Estimates, from a fitted model

Columns: ML-estimated ionization energy [eV]; ML-estimated linear coefficient of thermal expansion [10⁻⁶/K]; ML-estimated band gap [electron volts]
Cd1.45In0.935Ga0.165Sn0.45O4, 6.98 9.1 2.93
Ca3.6La0.4Bi3 [I-43d, No. 220], 3.60 17.5 0.33
Na3K3Sn2F12, 5.39 25.5 2.67
Ba0.98La0.02SiO3, 6.59 12.2 6.56
F27K3S3Sb2, 9.72 32.3 5.56
Al0.5NaIn0.5S2, 6.29 15.6 3.40
ISeTb, 6.21 16.2 2.78
COPdSe, 5.90 18.1 2.36
Hf3H21C6Br9N5, 6.71 25.9 3.40
Eu3S2SnTe3, 4.44 14.9 1.12
Ag3HBr4, 6.95 29.9 2.91
Pt2S3, 5.89 10.0 0.89